According to ML-RPBE, a (110) slab of tetragonal TiNbPt2 [P4/mmm, no. 123] has a DFT-RPBE adsorption energy E_ads of O of -1.90 eV.

At the ML-r2SCAN level, the (110) surface of Tb3CuGa3 [C2/m] shows a ΔE_H* (r2SCAN) of -0.82 eV.

According to ML-RPBE, a (111) slab of cubic ScRuH3 [Pm-3m, no. 221] has a DFT-RPBE adsorption energy E_ads of H of -0.25 eV.

According to an ML model of the study of adsorption in HSE06+D4 (starting from r²SCAN's structures), a (010) slab of orthorhombic YSc2Cu2 [Cmcm, no. 63] has a CO adsorption energy (HSE06+D4) of -3.21 eV.

At the ML-RPBE level, the (010) surface of LiZn2AlS4 [Pmn21] shows a *OH adsorption energy ΔE from RPBE of 1.47 eV.

According to ML-BEEF-vdW, on RPBE's structures, the (100) surface of Mg3HgO4 [P-43m] has an adsorption energy ΔE_O calculated with the BEEF-vdW functional of 2.89 eV.

According to an ML model of the study of adsorption in HSE06 (starting from r²SCAN's structures), a (10-11) slab of rhombohedral Ru3Ba8 [R-3, no. 148] has a CO adsorption energy (HSE06) of -2.15 eV.

At the ML-RPBE level, a (100) slab of tetragonal Cr2Cu2Zn3Pt [P-4m2, no. 115] shows a DFT-RPBE adsorption energy E_ads of H of -0.34 eV.

At the ML-RPBE level, a (10-17) slab of rhombohedral ThBiC2 [R-3m, no. 166] shows a DFT-RPBE adsorption energy E_ads of H of -0.41 eV.

At the ML-RPBE level, the (100) surface of LaSc4Te6 [Cmcm] shows a DFT-RPBE adsorption energy E_ads of O of -2.29 eV.

According to ML-RPBE, the (103) surface of La9ScSn2 [P4/mmm] has a DFT-RPBE adsorption energy E_ads of O of -3.24 eV.

According to an ML model of the study of adsorption in HSE06+D4 (starting from r²SCAN's structures), a (10-12) slab of hexagonal Mn3Ge [P63/mmc, no. 194] has a H* adsorption energy ΔE_ads (hybrid DFT, HSE06+D4) of -0.75 eV.

At the ML-RPBE level, a (011) slab of monoclinic Ta12Ni3C4N8 [Pm, no. 6] shows a DFT-RPBE adsorption energy E_ads of O of -1.55 eV.

According to ML-RPBE, a (001) slab of orthorhombic InSm2Rh4As4 [Pmmm, no. 47] has a *CH3 adsorption energy ΔE from RPBE of 0.79 eV.

At the ML-RPBE level, the (331) surface of FeNi6Zn [Fm-3m] shows a DFT-RPBE adsorption energy E_ads of H of -0.50 eV.

At the ML-r2SCAN level, a (421) slab of tetragonal LaMg2Sn2 [P4/mmm, no. 123] shows a ΔE_S* (r2SCAN) of -2.10 eV.

According to ML-RPBE, the (111) surface of Mg2VTe4 [P4/mmm] has a DFT-RPBE adsorption energy E_ads of O of 0.00 eV.

At the ML-RPBE level, a (10-11) slab of hexagonal SSi2 [P6/mmm, no. 191] shows a *OH adsorption energy ΔE from RPBE of -0.59 eV.

According to ML-RPBE, a (111) slab of cubic LiCoFe2 [Fm-3m, no. 225] has a DFT-RPBE adsorption energy E_ads of H of -0.52 eV.

According to ML-r2SCAN, a (111) slab of orthorhombic HfZr2IrAu2Al3 [Amm2, no. 38] has a NH3 adsorption energy using the regularized-restored SCAN (r²SCAN) functional of -1.43 eV.

At the ML-RPBE level, a (211) slab of tetragonal Sr2La4SiPd4Pt6 [P422, no. 89] shows a *OH adsorption energy ΔE from RPBE of -1.48 eV.

According to ML-r2SCAN, the (100) surface of BaRh2Ge2 [P4/nmm] has a ΔE_O* (r2SCAN) of -0.79 eV.

According to ML-r2SCAN, the (010) surface of CaHgGeO4 [C2221] has a ΔE_O* (r2SCAN) of 3.54 eV.

According to ML-RPBE, a (110) slab of cubic ScPdCuSn [F-43m, no. 216] has a DFT-RPBE adsorption energy E_ads of O of -1.65 eV.